Rough figures, taken from calculations and perturbed at random

Crystal & Space group & System & Theory & Remark & Result \\
\hline
3C-silicon carbide & - & B interstitial migration, charge state +1 & approximate HSE06 hybrid DFT & The lowest form's or the saddle's largest moves, in the smaller cell and then in HSE06, add up to over 0.8 Å, so HSE06's value is less sure & barrier to long-range migration in three dimensions 1.38 eV \\
polar orthorhombic hafnium oxide & Pca2$_{1}$ & Sc substituting for Hf neighboring an O vacancy (ScHf–VO) & approximate HSE06 hybrid DFT & - & complex binding energy for (Sc$_\text{Hf}$-V$_\text{O}$)$^{+}$ from Sc$_\text{Hf}^{-}$ + V$_\text{O}^{2+}$ (positive = bound) 0.66 eV \\